Estimates for ideal, clean interfaces

- YCu5 (10-10) deposited on Sr2NI (0001): estimated r²SCAN+rVV10 (remark: this method failed a lab check: work of separation) work of interfacial separation 0.56 J m-2